# Values estimated by a neural network for known or invented materials (not first-principles results)

Formula, Functional, Remark, Estimated band gap energy by the Tauc method [eV]
amorphous P33As24Bi34Se9, ML-r²SCAN with HSE06's shift, a learned potential made the glass; this method failed a lab check, 0.68
amorphous Ta79S21 oxide, ML-r²SCAN with HSE06's shift, a learned potential made the glass; this method failed a lab check, 4.62
amorphous Al70B23Mg7 oxide, ML-r²SCAN with HSE06's shift, a learned potential made the glass; this method failed a lab check, 5.92
"a-Hf–La–Si–Te–O (19.4 at.% Hf, 8 at.% La, 4.2 at.% Si, 3.1 at.% Te and 65.3 at.% O)", ML-r²SCAN with HSE06's shift, a learned potential made the glass; this method failed a lab check, 4.69
amorphous Ge44Al14In14Te28, ML-r²SCAN with HSE06's shift, a learned potential made the glass; this method failed a lab check, 0.58
a-GeSeS (atomic ratio Ge:Se:S = 59:20:21), ML-r²SCAN with HSE06's shift, a learned potential made the glass; this method failed a lab check, 0.62
"a-Sn–Mg–Zn–W–O (15.3 at.% Sn, 7.1 at.% Mg, 6.4 at.% Zn, 6.8 at.% W and 64.4 at.% O)", ML-r²SCAN with HSE06's shift, a learned potential made the glass; this method failed a lab check, 3.59
"a-W–Zr–Si–Hf–O (14.5 at.% W, 10 at.% Zr, 2.3 at.% Si, 1.7 at.% Hf and 71.5 at.% O)", ML-r²SCAN with HSE06's shift, a learned potential made the glass; this method failed a lab check, 4.24
"a-Hf–La–O–N (23.1 at.% Hf, 17.5 at.% La, 33.3 at.% O and 26.1 at.% N)", ML-r²SCAN with HSE06's shift, a learned potential made the glass; this method failed a lab check, 3.23
"a-Si–Zr–O–N (29.2 at.% Si, 11.9 at.% Zr, 11.8 at.% O and 47.1 at.% N)", ML-r²SCAN with HSE06's shift, a learned potential made the glass; this method failed a lab check, 3.45
"a-Si–Al–Ti–O (19.6 at.% Si, 13.5 at.% Al, 2.5 at.% Ti and 64.4 at.% O)", ML-r²SCAN with HSE06's shift, a learned potential made the glass; this method failed a lab check, 4.52
"a-Si–Na–K–O (23.4 at.% Si, 10.4 at.% Na, 9.5 at.% K and 56.7 at.% O)", ML-r²SCAN with HSE06's shift, a learned potential made the glass; this method failed a lab check, 5.41
a-GeAsSeS (atomic ratio Ge:As:Se:S = 37:27:17:19), ML-r²SCAN with HSE06's shift, a learned potential made the glass; this method failed a lab check, 0.90
amorphous Ti81Co19 oxide, ML-r²SCAN with HSE06's shift, a learned potential made the glass; this method failed a lab check, 3.91
amorphous Ga26As29Se45, ML-r²SCAN with HSE06's shift, a learned potential made the glass; this method failed a lab check, 1.42
"a-Si–Te–Mg–B–O (25.93 at.% Si, 6.4 at.% Te, 0.67 at.% Mg, 0.67 at.% B and 66.33 at.% O)", ML-r²SCAN with HSE06's shift, a learned potential made the glass; this method failed a lab check, 4.45
"a-La–Y–O–N (30.3 at.% La, 11.8 at.% Y, 47.5 at.% O and 10.4 at.% N)", ML-r²SCAN with HSE06's shift, a learned potential made the glass; this method failed a lab check, 3.11
"a-La–B–O (28 at.% La, 12 at.% B and 60 at.% O)", ML-r²SCAN with HSE06's shift, a learned potential made the glass; this method failed a lab check, 5.44
amorphous Si44Al40Co16 oxynitride with 33% N, ML-r²SCAN with HSE06's shift, a learned potential made the glass; this method failed a lab check, 4.12
a-LaTe (atomic ratio La:Te = 13:87), ML-r²SCAN with HSE06's shift, a learned potential made the glass; this method failed a lab check, 0.73
amorphous Si43Zn41Na16 oxide, ML-r²SCAN with HSE06's shift, a learned potential made the glass; this method failed a lab check, 4.08
amorphous As21Ge36S43, ML-r²SCAN with HSE06's shift, a learned potential made the glass; this method failed a lab check, 1.22
"a-Mg–Si–Sr–O (17.8 at.% Mg, 17.4 at.% Si, 6.2 at.% Sr and 58.7 at.% O)", ML-r²SCAN with HSE06's shift, a learned potential made the glass; this method failed a lab check, 5.75
"a-Hf–Ta–La–O (17.5 at.% Hf, 8.9 at.% Ta, 6.6 at.% La and 67.1 at.% O)", ML-r²SCAN with HSE06's shift, a learned potential made the glass; this method failed a lab check, 5.07
"a-Hf–Y–O (23 at.% Hf, 12.4 at.% Y and 64.6 at.% O)", ML-r²SCAN with HSE06's shift, a learned potential made the glass; this method failed a lab check, 5.49
a-SnSiS (atomic ratio Sn:Si:S = 6:17:77), ML-r²SCAN with HSE06's shift, a learned potential made the glass; this method failed a lab check, 1.99
amorphous Al81Y19 oxide, ML-r²SCAN with HSE06's shift, a learned potential made the glass; this method failed a lab check, 5.81
InSb metallic glass (atomic ratio In:Sb = 82:18), ML-r²SCAN with HSE06's shift, a learned potential made the glass; this method failed a lab check, 0.70
a-HfAsSe (atomic ratio Hf:As:Se = 22:30:48), ML-r²SCAN with HSE06's shift, a learned potential made the glass; this method failed a lab check, 1.69
a-ZrS, ML-r²SCAN with HSE06's shift, a learned potential made the glass; this method failed a lab check, 2.89
"a-B–Al–Y–Sn–O–N (15.4 at.% B, 11.1 at.% Al, 7.9 at.% Y, 5.1 at.% Sn, 57.4 at.% O and 3 at.% N)", ML-r²SCAN with HSE06's shift, a learned potential made the glass; this method failed a lab check, 4.71
amorphous Sb37Ni32Mo31 oxide, ML-r²SCAN with HSE06's shift, a learned potential made the glass; this method failed a lab check, 3.76